{"compound": "amorphous Zn81Zr19 oxide", "method": "ML-r2SCAN with HSE06's shift", "remark": "a learned potential made the glass; this method failed a lab check", "predicted Tauc gap [eV]": 3.03}
{"compound": "amorphous silicon tantalum zirconium oxynitride (Si0.47Ta0.29Zr0.24O1.507N0.425)", "method": "ML-r2SCAN with HSE06's shift", "remark": "a learned potential made the glass; this method failed a lab check", "predicted Tauc gap [eV]": 3.94}
{"compound": "amorphous S0.41Sb0.36Ge0.2Si0.03", "method": "ML-r2SCAN with HSE06's shift", "remark": "a learned potential made the glass; this method failed a lab check", "predicted Tauc gap [eV]": 0.66}
{"compound": "amorphous Si17Te76Se7", "method": "ML-r2SCAN with HSE06's shift", "remark": "a learned potential made the glass; this method failed a lab check", "predicted Tauc gap [eV]": 0.78}
{"compound": "amorphous silicon calcium oxynitride (Si0.92Ca0.08O1.78N0.094)", "method": "ML-r2SCAN with HSE06's shift", "remark": "a learned potential made the glass; this method failed a lab check", "predicted Tauc gap [eV]": 6.69}
{"compound": "amorphous silicon magnesium oxynitride (Si0.56Mg0.44O0.829N0.487)", "method": "ML-r2SCAN with HSE06's shift", "remark": "a learned potential made the glass; this method failed a lab check", "predicted Tauc gap [eV]": 4.99}
{"compound": "amorphous Zr54Ta28La18 oxide", "method": "ML-r2SCAN with HSE06's shift", "remark": "a learned potential made the glass; this method failed a lab check", "predicted Tauc gap [eV]": 4.97}
{"compound": "amorphous Ga0.43Ge0.36Se0.21", "method": "ML-r2SCAN with HSE06's shift", "remark": "a learned potential made the glass; this method failed a lab check", "predicted Tauc gap [eV]": 0.75}
{"compound": "amorphous Ta52Al27Zr18Si3 oxynitride with 42% N", "method": "ML-r2SCAN with HSE06's shift", "remark": "a learned potential made the glass; this method failed a lab check", "predicted Tauc gap [eV]": 3.39}
{"compound": "amorphous Ti94B6 oxynitride with 24% N", "method": "ML-r2SCAN with HSE06's shift", "remark": "a learned potential made the glass; this method failed a lab check", "predicted Tauc gap [eV]": 3.24}
{"compound": "amorphous Ga9Ge5Se86", "method": "ML-r2SCAN with HSE06's shift", "remark": "a learned potential made the glass; this method failed a lab check", "predicted Tauc gap [eV]": 1.43}
{"compound": "amorphous Zr0.68Hf0.13Ta0.1Al0.09O2", "method": "ML-r2SCAN with HSE06's shift", "remark": "a learned potential made the glass; this method failed a lab check", "predicted Tauc gap [eV]": 5.03}